Y (0001)/YOF (0001) interface; ML-r2SCAN+rVV10 (remark: this method failed a lab check); Young's contact angle: 110 deg
Ag (001)/NaCl (110) interface; ML-r2SCAN+rVV10 (remark: this method failed a lab check); Young's contact angle: 130 deg
Ag (111)/ZnTiO3 (10−14) interface; ML-r2SCAN+rVV10 (remark: this method failed a lab check); Young's contact angle: 112 deg
RuAl (110)/LaB6 (111) interface; ML-r2SCAN+rVV10 (remark: this method failed a lab check); Young's contact angle: 92 deg
AgMg(110) on O-ended PtCoO2(01−11) (delafossite structure); ML-r2SCAN+rVV10 (remark: this method failed a lab check); Young's contact angle: 4 deg
Ti (0001)/Ru-terminated RuSi (111) interface; ML-r2SCAN+rVV10 (remark: this method failed a lab check); Young's contact angle: 22 deg
TiN (001)/Al2SiO5 (001) interface; ML-r2SCAN+rVV10 (remark: this method failed a lab check); Young's contact angle: 111 deg
Zn (0001)/RhSi (110) interface; ML-r2SCAN+rVV10 (remark: this method failed a lab check); Young's contact angle: 0 deg
TiAl (101)/CoSi (001) interface; ML-r2SCAN+rVV10 (remark: this method failed a lab check); Young's contact angle: 37 deg
Pd (111)/IrSi (011) interface; ML-r2SCAN+rVV10 (remark: this method failed a lab check); Young's contact angle: 17 deg
Tl (0001)/N-terminated Ti3AlN (111) interface; ML-r2SCAN+rVV10 (remark: this method failed a lab check); Young's contact angle: 2 deg
Ni (001)/Al-terminated Ti2AlC (0001) interface; ML-r2SCAN+rVV10 (remark: this method failed a lab check); Young's contact angle: 54 deg
Ca (111)/MoB (110) interface; ML-r2SCAN+rVV10 (remark: this method failed a lab check); Young's contact angle: 0 deg
La (111)/Si-terminated La2SiO5 (010) interface; ML-r2SCAN+rVV10 (remark: this method failed a lab check); Young's contact angle: 55 deg
AgMg (110)/BP (110) interface; ML-r2SCAN+rVV10 (remark: this method failed a lab check); Young's contact angle: 55 deg
CuPd(110) on SrVO3(110) (cubic perovskite structure); ML-r2SCAN+rVV10 (remark: this method failed a lab check); Young's contact angle: 113 deg
Al (001)/YTaO4 (−111) interface; ML-r2SCAN+rVV10 (remark: this method failed a lab check); Young's contact angle: 107 deg
Zn (0001)/WB (110) interface; ML-r2SCAN+rVV10 (remark: this method failed a lab check); Young's contact angle: 0 deg
Cu3Au (111)/B-terminated TiB2 (0001) interface; ML-r2SCAN+rVV10 (remark: this method failed a lab check); Young's contact angle: 0 deg
Ru (0001)/SrF2 (110) interface; ML-r2SCAN+rVV10 (remark: this method failed a lab check); Young's contact angle: 147 deg
Sn (100)/baddeleyite-type ZrO2 (001) interface; ML-r2SCAN+rVV10 (remark: this method failed a lab check); Young's contact angle: 85 deg
Au (001)/Nb2C (0001) interface; ML-r2SCAN+rVV10 (remark: this method failed a lab check); Young's contact angle: 0 deg
CuZn(110) on GeO2(100) (rutile structure); ML-r2SCAN+rVV10 (remark: this method failed a lab check); Young's contact angle: 126 deg
Rh (111)/Li2O (110) interface; ML-r2SCAN+rVV10 (remark: this method failed a lab check); Young's contact angle: 121 deg